Surrogate-model predictions

We ran estimated HSE on Sr on Ga's site next to Zn on Ga's site in wurtzite GaN (P63mc) (remark: shallow levels aren't counted) and found that its (0/1-) thermodynamic transition level above the valence band edge is 0.64 eV.

When S on O's site next to Y on In's site in InGaZnO4 (P2/m) (an ordered alloy) is calculated with estimated HSE (remark: shallow levels aren't counted), the (4+/2+) thermodynamic transition level above the valence band edge is 0.61 eV.

When the Sc-Ge pair (Sc_Si–Ge_Si) in α-quartz SiO2 (#154) is calculated with ML-HSE (remark: shallow levels aren't counted), the (1+/0) thermodynamic transition level above the valence band edge is 0.36 eV.

We ran ML-predicted HSE on F on O's site next to Na on Zr's site in monoclinic ZrO2 (P21/c) (remark: shallow levels aren't counted) and found that its (2+/0) thermodynamic transition level above the valence band edge is 0.48 eV.

We ran ML-estimated HSE on the B-As pair (B_Si–As_N) in β-Si3N4 (remark: shallow levels aren't counted) and found that its (0/1-) thermodynamic transition level above the valence band edge is 2.28 eV.

We ran ML-estimated HSE on the K-Mn pair (K_i–Mn_Ga) in monoclinic Ga2O3 (remark: shallow levels aren't counted) and found that its (1+/0) thermodynamic transition level above the valence band edge is 2.32 eV.

We ran ML-HSE on the N-Al pair (N_i–Al_Hf) in monoclinic HfO2 (remark: shallow levels aren't counted) and found that its (4+/2+) thermodynamic transition level above the valence band edge is 0.43 eV.

When the vacancy-P pair (Va_O–P_Al) in α-Al2O3 is calculated with surrogate HSE (remark: shallow levels aren't counted), the (2-/3-) thermodynamic transition level above the valence band edge is 7.05 eV.

When a defect pair of the vanadium interstitial and a Nb substitutional on Sn in tetragonal rutile SnO2 is calculated with ML-estimated HSE (remark: shallow levels aren't counted), the (1+/0) thermodynamic transition level above the valence band edge is 2.78 eV.

When Ge on W's site next to Mg on W's site in 2H-WSe2 (P63/mmc) is calculated with ML-predicted HSE (remark: shallow levels aren't counted), the (2-/3-) thermodynamic transition level above the valence band edge is 1.28 eV.

When the F-Cu pair (F_i–Cu_Si) in zinc-blende SiGe (#216) (an ordered alloy) is calculated with ML-estimated HSE (remark: shallow levels aren't counted), the (0/1-) thermodynamic transition level above the valence band edge is 0.51 eV.

We ran ML-HSE on the H-Ag pair (H_i–Ag_Al) in rhombohedral perovskite AlLaO3 (remark: shallow levels aren't counted) and found that its (1-/3-) thermodynamic transition level above the valence band edge is 4.68 eV.

When the Te-F pair (Te_As–F_As) in GaAs is calculated with ML-estimated HSE (remark: shallow levels aren't counted), the (1+/1-) thermodynamic transition level above the valence band edge is 1.03 eV.

When the Fe-Cl pair (Fe_i–Cl_Se) in ZnSe is calculated with ML-estimated HSE (remark: shallow levels aren't counted), the (2+/1+) thermodynamic transition level above the valence band edge is 1.1 eV.

We ran ML-HSE on the Ta-Ca pair (Ta_Al–Ca_Al) in AlAs (remark: shallow levels aren't counted) and found that its (0/1-) thermodynamic transition level above the valence band edge is 1.73 eV.

We ran ML-HSE on a defect pair of the vanadium interstitial and the Mn interstitial in Si (remark: shallow levels aren't counted) and found that its (1+/0) thermodynamic transition level above the valence band edge is 0.79 eV.